Crystal; Theory; Remark; Work of separation [J/m²]
Rh(111) on LaScO3(100) (orthorhombic perovskite structure); ML-r2SCAN+rVV10; this method failed a lab check; 1.6
N-terminated δ-MoN-type MoN(11−20) with a Pb(111) overlayer; ML-r2SCAN+rVV10; this method failed a lab check; 0.6
scheelite-type CaMoO4(001) with a Ni(001) overlayer; ML-r2SCAN+rVV10; this method failed a lab check; 1.2
rock salt-type ZrC(110) with a Sb(0001) overlayer; ML-r2SCAN+rVV10; this method failed a lab check; 2.1
Mo(110) on SiC(110) (zinc blende structure); ML-r2SCAN+rVV10; this method failed a lab check; 4.1
Ru(0001) on Al-ended Ti2AlC(0001) (211 MAX structure); ML-r2SCAN+rVV10; this method failed a lab check; 4.7
NiAl(110) on Ta-ended Ta2AlC(0001) (211 MAX structure); ML-r2SCAN+rVV10; this method failed a lab check; 4.5
W(110) on TiSi2(111) (C54 structure); ML-r2SCAN+rVV10; this method failed a lab check; 4.3